Estimates from a network trained on simulations

## CdCu2SiS4 in No. 11
ML-r2SCAN+rVV10 results
predicted band gap: 1.4 eV

## Ca2BaO12 in No. 15
ML-r2SCAN+rVV10 results
predicted band gap: 0.1 eV

## Ba2GeS4 in No. 62
ML-rev-vdW-DF2 results
predicted band gap: 2.3 eV

## Hf2Mg10Zn5Ru3O30 in P4/nmm
ML-r2SCAN meta-GGA results
predicted band gap: 0.0 eV

## Ca6Zr3SeO14 in R-3
ML-r2SCAN meta-GGA results
predicted band gap: 3.3 eV

## Ir2Ni3MnSc5 in No. 55
ML-r2SCAN meta-GGA results
predicted band gap: 0.0 eV

## Nb7TaSn8O28 in No. 34
ML-r2SCAN meta-GGA results
predicted band gap: 1.6 eV

## AlGa3N4 in No. 8
ML-r2SCAN meta-GGA results
predicted band gap: 2.9 eV

## KAg3F6 in Cmmm
ML-r2SCAN meta-GGA results
predicted band gap: 0.0 eV

## MgO4F2 in No. 29
ML-r2SCAN+rVV10 results
predicted band gap: 1.8 eV

## Sr4ScV3O12 in I4/mmm
ML-r2SCAN+U results
predicted band gap: 0.4 eV

## CsNbN2 in C2/c
ML-r2SCAN meta-GGA results
predicted band gap: 2.2 eV

## SrSc4InON2 in Cmcm
ML-r2SCAN meta-GGA results
predicted band gap: 0.0 eV

## PbCu5ScCe2O10 in No. 162
ML-r2SCAN meta-GGA results
predicted band gap: 0.8 eV

## HoAmTe2S4 in C2/m
ML-optB86b-vdW results
remark: 4f levels left out
predicted band gap: 0.0 eV

## ScIn3S6 in P21/m
ML-r2SCAN meta-GGA results
predicted band gap: 1.5 eV